Estimated by a model fitted to DFT

| formula | case | method | remark | +2/+1 charge-state transition energy above the VBM [eV] |
|---|---|---|---|---|
| polar orthorhombic HfO2 | one Be atom in an interstitial position adjacent to Sc occupying one Hf site | estimated HSE06 | shallow levels aren't counted | 0.33 |